Calculated results with some random noise added

Crystal & Space group & System & Theory & Result \\
\hline
diamond cubic Si & Fd-3m & phosphorus on the silicon site next to sulfur in place of one silicon atom & approximate HSE06 & binding energy, neutral complex from neutral partners 1.46 eV \\
polar orthorhombic HfO2 & - & Au on interstitial sites, q = +3 & approximate HSE06 & hopping barrier for long-range diffusion (along [0 0 1]) 2.38 eV \\
θ-Al2O3 & - & nearest-neighbour configuration of a vacancy on the O sublattice and the Si_Al substitutional defect & approximate HSE06 & binding energy (positive if they attract) (Si_Al(0) + v_O(0) → Si_Al–v_O(0)) 1.07 eV \\